Machine-learning estimates, not calculations

## 4H-SiC, N_C-V_C pair [+1]
estimated r2SCAN results
rate-limiting migration barrier: 4.09 eV